We used a machine-learned model to estimate what the named method would give for every value below; these are not calculations or measurements. Some random noise has been added.

For a defect pair in monolayer WS2 with the Zn_W substitutional defect next to a single C atom replacing S, ML-estimated HSE06 hybrid DFT gives the binding energy (neutral pair relative to its separate neutral parts, positive if bound) as 1.7 eV.
ML-estimated HSE06 hybrid DFT puts the binding energy Eb for neutral pair from neutral constituents (positive = bound) for the Bi–Se complex (Bi_O–Se_O) in quartz-type GeO2 at 0.00 eV.
In this work, the pair binding energy (neutral defects, > 0 is attractive) for a vacancy of Mo next to interstitial Au in 2H-MoS2 (P63/mmc) at the ML-estimated HSE06 hybrid DFT level is 2.4 eV.
Going by ML-estimated HSE06 hybrid DFT, the complex binding energy (neutral pair from neutral constituents, positive means attraction) for the Se–O complex (Se<sub>O</sub>–O<sub>i</sub>) in MgO should be -0.31 eV.
